Surrogate-model predictions

wurtzite AlN, Ni at an interstitial site adjacent to a single Zr atom replacing Al / ML-predicted HSE06 / binding energy (positive if they attract) (Zr_Al(-1) + Ni_i(0) → Zr_Al–Ni_i(-1)) 0.93 eV
HfZrO4 in Pc, Ga on Hf's site next to interstitial O, an ordered alloy / ML-HSE06 / binding energy (positive if they attract) (Fermi level at the host's own trapped hole's level) 0.74 eV
wurtzite BeO, Co interstitial directly beside substitutional As on the Be site / surrogate HSE06 / energy gain upon As_Be(+1) + Co_i(+1) → As_Be–Co_i(+2) -0.43 eV
monoclinic ZrO2, N on the O sublattice with Ba at a site normally held by Zr as its nearest neighbour / ML-HSE06 (remark: shallow levels aren't counted) / ε(+2/0) − E_V 2.04 eV
alpha-quartz SiO2 in P3221, complex of Ge replacing a Si atom and interstitial Li / ML-estimated HSE06 (remark: shallow levels aren't counted) / ε(+1/-1) referenced to the valence band edge 5.45 eV
monoclinic HfO2 in P21/c, P_Hf-K_i pair / ML-estimated HSE06 / energy lowering upon pairing, P_Hf(-3) + K_i(+1) → P_Hf–K_i(-2) 1.82 eV
cubic diamond (C), complex of substitutional F on the C site and As on the C sublattice at nearest-neighbour separation / estimated HSE06 (remark: shallow levels aren't counted) / thermodynamic charge transition level (+1/0) from the valence band 1.75 eV
α-GaN, B atom occupying a Ga site next to a Hf atom occupying a Ga site / ML-predicted HSE06 / binding energy (positive if they attract) (B_Ga(0) + Hf_Ga(+1) → B_Ga–Hf_Ga(+1)) 0.16 eV
sphalerite (ZnS), nearest-neighbor pair of a Co_i interstitial and Ag in place of one Zn atom / ML-estimated HSE06 (remark: shallow levels aren't counted) / +1/0 thermodynamic level below the CBM 2.27 eV
GeO2, interstitial S atoms carrying total charge -2, α-quartz / surrogate HSE06 / migration energy 0.49 eV
InGaZnO4 in P2/m, Na_In-Ti_Zn complex, an ordered alloy / ML-predicted HSE06 (remark: shallow levels aren't counted) / ε(+1/0) measured down from the conduction band edge 2.62 eV
silicon, Cr_i interstitial beside a Pd_Si substitution / surrogate HSE06 / binding energy (positive if they attract) (between neutral defects) 1.64 eV
GaSb-I, F on Sb's site next to Te on Sb's site / ML-HSE06 (remark: shallow levels aren't counted) / +1/-1 ionization level above the VBM 0.47 eV
GaAs, diffusing W interstitials in charge state +2, zinc-blende / ML-estimated r2SCAN / migration barrier 1.17 eV
bixbyite In2O3, 1NN complex of Ca on the In sublattice with F at an interstitial site / ML-estimated HSE06 / neutral binding energy 0.84 eV
sapphire (Al2O3), nearest-neighbour configuration of the Ga_O substitutional defect and one Cr atom in an interstitial position / surrogate HSE06 (remark: shallow levels aren't counted) / transition level below conduction band (0/-1) 2.56 eV